Surrogate-model predictions (not calculations).

At the ML-HSE06 + spin-orbit coupling level, the junction between Al0.1875Ga0.8125N and In0.25Al0.75N, (0001) orientation, at the in-plane lattice constant of AlN (remark: this method failed a lab check) shows a VBO (Al0.1875Ga0.8125N − In0.25Al0.75N) of -0.01 eV. At the ML-r²SCAN level, Mg2SnBi4 (R3m) shows a bare plasma frequency ω_pl of 3.37 eV. According to ML-r²SCAN, a dilute solid solution of titanium in bcc tantalum has a solution energy E_sol (elemental solute reference) of 0.30 eV. At the ML-r²SCAN level, amorphous Al50S33Ta14Ti3 oxynitride with 36% N (remark: a learned potential made the glass) shows a formation energy per atom (ΔE_f) of -2.14 eV atom⁻¹.